In place of calculations or measurements, all entries below give a machine-learned model's estimate of what the named method would yield. Some random noise has been added.

As for corundum-structured alumina(0001) covered first with 2.0 atoms of F per square nanometre and then with aluminum(001) (remark: not checked against measurements), the work of separation after relaxation with ML-estimated r2SCAN meta-GGA comes out at about 0.95 J m-2.
For cerium(111) bonded to PtCoO2(11-20) with C at a dose of 1.3e15 cm^-2 in between (remark: not checked against measurements), we find the ML-estimated r2SCAN meta-GGA separation energy per unit area (after relaxation, impurity kept on the side that minimizes the energy) to be about 1.59 J m-2.
In the case of a layer of CuZn(110) on a substrate of lanthanum oxide (0001) with Cl at a dose of 5.3e14 cm^-2 sandwiched between them (remark: this method failed a lab check: a work of adhesion's change between two substrates), the relaxed interfacial work of separation from ML-estimated r2SCAN+rVV10 is 0.8 J m-2.
As for lanthanum(111) deposited over 3.0 atoms/nm² of F on Hf-terminated strontium hafnate (010) (remark: not checked against measurements), the work of separation (relaxed separated slabs minus the joined interface, per unit area, with the impurity on its preferred side) with ML-estimated r2SCAN meta-GGA comes out at 1.40 J m-2.
As for titanium nitride (001) in contact with TaN-terminated ditantalum nitride (11-21) across an interface containing Cl at a dose of 1.1e15 cm^-2 (remark: this method has passed no lab check, and failed one on pairs that react), the relaxed interfacial work of separation with ML-estimated r2SCAN+rVV10 comes out at 0.89 J m-2.
For reference, the ML-estimated r2SCAN meta-GGA relaxed interfacial work of separation for the nickel(111)/tin dioxide (100) boundary decorated with Mg at 0.67 monolayer coverage (remark: not checked against measurements) is 2.3 J m-2.
The relaxed adhesion energy (work per area to split the interface, minimized over which surface keeps the impurity) that ML-estimated r2SCAN meta-GGA assigns to silver(111) on molybdenum disilicide (001) with F at 10.9 atoms per nm² where the two meet (remark: not checked against measurements) is about 0.46 J m-2.
Property: relaxed work of separation (cost per unit area of detaching the film, with the impurity on the more favourable face); system: tantalum pentoxide (100) covered first with 12.5 atoms/nm² of H and then with cobalt(0001) (remark: this method failed a lab check: a work of adhesion's change between two substrates); ML-estimated r2SCAN+rVV10 value: 0.37 J m-2.
Applied to the rhodium(001)-on-baddeleyite-structured hafnium oxide (-111) interface carrying F at a coverage of 0.50 ML (remark: this method failed a lab check: a work of adhesion's change between two substrates), ML-estimated r2SCAN+rVV10 gives the relaxed film-substrate work of separation as 2.0 J m-2.
